Surrogate-model predictions (not simulated directly)

[ML-r²SCAN+rVV10 with HSE06 band edges] BaS3(100) on a GaP(110) substrate: valence band offset Ev(film) − Ev(substrate) = -0.64 eV
[ML-r²SCAN+rVV10 with HSE06 band edges] hexagonal BN(0001) on a ZnRh2O4(100) substrate: valence band offset Ev(film) − Ev(substrate) = -0.29 eV
[ML-r²SCAN+rVV10 with HSE06 band edges] V2O5(001) on an InP(111)B substrate, fit 2: valence band offset Ev(film) − Ev(substrate) = -2.20 eV
[ML-r²SCAN+rVV10 with HSE06 band edges] ZrS2(0001) on a MgF2(100) substrate: valence band offset Ev(film) − Ev(substrate) = 4.67 eV
[ML-r²SCAN+rVV10 with HSE06 band edges] RbTbSe2(10-11) on a SnO2(100) substrate, fit 2 (remark: 4f levels left out): valence band offset Ev(film) − Ev(substrate) = 2.72 eV
[ML-r²SCAN+rVV10 with HSE06 band edges] InF3(01-12) on a SrS(100) substrate: valence band offset Ev(film) − Ev(substrate) = -4.71 eV
[ML-r²SCAN+rVV10 with HSE06 band edges] BaSrTi2O6(110) [perovskite (100)] on a SiO2(101) [P41212] substrate, fit 2: valence band offset Ev(film) − Ev(substrate) = 1.67 eV
[ML-r²SCAN+rVV10 with HSE06 band edges] MgF2(100) on a CdGeAs2(110) substrate: valence band offset Ev(film) − Ev(substrate) = -6.36 eV
[ML-r²SCAN+rVV10 with HSE06 band edges] ZrMo2O8(11-1) on a TaON(100) substrate: valence band offset Ev(film) − Ev(substrate) = -1.44 eV
[ML-r²SCAN+rVV10 with HSE06 band edges] I41/a SrZnF4(001) on P213 ZrOS(110): valence band offset Ev(film) − Ev(substrate) = -3.82 eV
[ML-r²SCAN+rVV10 with HSE06 band edges] GeS(001) on a Sr2TiO4(001) substrate: valence band offset Ev(film) − Ev(substrate) = 1.89 eV
[ML-r²SCAN+rVV10 with HSE06 band edges] P21/c Ag2SiS3(001) on Pn-3m SiC2N4(100): valence band offset Ev(film) − Ev(substrate) = 1.19 eV
[ML-r²SCAN+rVV10 with HSE06 band edges] NaBr(110) on a SrCaGe(100) substrate: valence band offset Ev(film) − Ev(substrate) = -4.33 eV
[ML-r²SCAN+rVV10 with HSE06 band edges] BeTe(110) on a NaCl(100) substrate: valence band offset Ev(film) − Ev(substrate) = 3.35 eV
[ML-r²SCAN+rVV10 with HSE06 band edges] F-43m CdSe(110) on I-43d Th3P4(100): valence band offset Ev(film) − Ev(substrate) = -0.91 eV
[ML-r²SCAN+rVV10 with HSE06 band edges] SnO2(100) on a BaS(100) substrate: valence band offset Ev(film) − Ev(substrate) = -2.16 eV
[ML-r²SCAN+rVV10 with HSE06 band edges] NaBr(110) on a GeS(100) substrate: valence band offset Ev(film) − Ev(substrate) = -1.86 eV
[ML-r²SCAN+rVV10 with HSE06 band edges] NaBr(110) on a La2O2S(0001) substrate: valence band offset Ev(film) − Ev(substrate) = -1.09 eV
[ML-r²SCAN+rVV10 with HSE06 band edges] Li2ZrF6(10-10) on a SrMg2N2(0001) substrate, fit 2: valence band offset Ev(film) − Ev(substrate) = -6.77 eV
[ML-r²SCAN+rVV10 with HSE06 band edges] BaAu2O4(100) on a BaSnO3(100) substrate: valence band offset Ev(film) − Ev(substrate) = 0.61 eV
[ML-r²SCAN+rVV10 with HSE06 band edges] cubic BN(110) on an AlGaAs2(112) [zincblende (110)] substrate: valence band offset Ev(film) − Ev(substrate) = -2.44 eV
[ML-r²SCAN+rVV10 with HSE06 band edges] GeS2(001) on a cubic HfO2(111) substrate: valence band offset Ev(film) − Ev(substrate) = 0.37 eV
[ML-r²SCAN+rVV10 with HSE06 band edges] I4/mmm Rb2HgO2(110) on Fm-3m NaCl(100): valence band offset Ev(film) − Ev(substrate) = 1.81 eV
[ML-r²SCAN+rVV10 with HSE06 band edges] LiF(100) on a CaAl4O7(100) substrate: valence band offset Ev(film) − Ev(substrate) = -2.61 eV